Approximate values from a learned model for materials that may not exist

compound & space group & case & method & remark & result \\
\hline
MgSc3O (31-2) & Cm & - & ML-r2SCAN & - & surface energy per unit area 1.2 J/m2 \\
Ni3TaMg5O10 & P2_1 & - & ML-r2SCANh & without LO-TO splitting & highest Γ-point phonon frequency 702 cm^-1 \\
BaScZnBiS5 & Cm & - & ML-r2SCAN+rVV10 & - & CBM effective mass 0.6 mₑ \\
amorphous Se-Te-Ge (22 at.% Te and 11 at.% Ge, balance Se) & - & - & an ML model of a learned potential & - & density 4.5 g/cm^3 \\
CaSrS2 & Fd-3m & substitutional fluorine on the sulfur site, in the growth regime where the defect forms most readily & ML-r2SCAN with HSE06 band edges & further charges may be stable & ΔH_f (E_F = E_VBM + E_g/2) -0.5 eV \\
RuAl(110) coating on thortveitite-type Y2Si2O7(111) & - & - & ML-r2SCAN+rVV10 with HSE06 band edges & - & n-type SBH 2.4 eV \\
Ba5Ga2Se8 & Cmce & - & ML-r2SCAN+rVV10 & - & CBM effective mass 0.6 mₑ \\
MgSe0.75Te0.25/In0.6875Al0.3125As0.8125Sb0.1875 on Zn0.125Cd0.875Se(001) & - & - & ML-HSE06+SOC & this method failed a lab check & barrier height for holes going from MgSe0.75Te0.25 to In0.6875Al0.3125As0.8125Sb0.1875 -1.3 eV \\
Hf2Sc2O7 (110) & Fd-3m & - & ML-r2SCAN & - & ionization energy 6.2 eV \\
CuSc2TeO6 & P-1 & - & ML-r2SCAN & without LO-TO splitting & highest Γ-point phonon frequency 674 cm^-1 \\
MnHfO4 (11-1) & P2/c & - & ML-r2SCAN & - & surface energy per unit area 1.4 J/m2 \\
AcOI2 (100) & C2 & from the bulk band edges & ML-HSE06 & - & ionization energy 6.8 eV \\